Machine-learning estimates, not calculations

When Ta(111) on ZrRh3(111) is calculated with ML-predicted r2SCAN+rVV10, the work of separation is 4.63 J/m².